Rough figures, taken from calculations and perturbed at random.

With approximate DFT-r2SCAN, the trap level E_t − E_v (1+/0) for a vanadium dopant on a Si site next to an As dopant on a Si site in 4H-SiC is 1.42 eV.
When a vacancy on the O sublattice next to a C dopant on an O site in monoclinic HfO2 is treated with approximate DFT-HSE06, the trap level E_t − E_v (0/1-) is about 4.86 eV.
Applied to interstitial H next to interstitial H in MgO, approximate PBE0 gives the trap level E_t − E_v (2+/0) as about 3.8 eV.
For the trap level E_t − E_v (3-/4-) for Si vacancy in β-Si3N4 (P63/m) (remark: v_Si(-4) may not be converged; v_Si can rearrange into a lower defect), the approximate DFT-r2SCAN value is about 2.94 eV.
Within the approximate DFT-HSE06 approximation, the trap level E_t − E_v (2-/3-) for a F dopant on an O site next to a C dopant on an O site in HfZrO4 (#7, ordered alloy phase) takes the value 5.7 eV.
Density functional theory with approximate PBE0 puts the trap level E_t − E_v (2-/4-) for C on O's site next to Mg on Hf's site in HfZrO4 (Pc, an ordered alloy) at 3.70 eV.
The table lists the approximate DFT-HSE06 trap level E_t − E_v (0/3-) for a vacancy on the In sublattice next to a Mg dopant on an In site in InP (remark: Mg_In–v_In(0) can rearrange into a lower defect; the host may rearrange around Mg_In–v_In(0); Mg_In–v_In can rearrange into a lower defect) as 1.3 eV.
The approximate DFT-r2SCAN number for the trap level E_t − E_v (2+/1+) of a substitutional S dopant in Si is 0.63 eV.
If you need the trap level E_t − E_v (1-/2-) for a vacancy of Al next to a vacancy of O in rhombohedral LaAlO3 (R-3c), approximate DFT-HSE06 gives 4.16 eV.
Approximate DFT-r2SCAN | Ca on Ga's site next to P on N's site in wurtzite GaN (P63mc) (remark: Ca_Ga–P_N can rearrange into a lower defect) | trap level E_t − E_v (0/1-) | 0.87 eV
With the approximate DFT-r2SCAN functional, the trap level E_t − E_v (4+/3+) for N on O's site next to N on O's site in hexagonal La2O3 (P-3m1) (remark: N_O–N_O(+4) may not be converged; a level of N_O–N_O may be missing) works out to about 1.27 eV.
Note on a vacancy on the Ga sublattice next to a Mg dopant on a Zn site in InGaZnO4 (#10, ordered alloy phase) (remark: the host may rearrange around Mg_Zn–v_Ga(0)): trap level E_t − E_v (0/3-) with approximate DFT-r2SCAN is 0.0 eV.
The approximate PBE0 functional places the trap level E_t − E_v (3+/1+) for a S dopant on an O site next to a F dopant on an O site in m-HfO2 (remark: a level of F_O–S_O may be missing) at 2.3 eV.
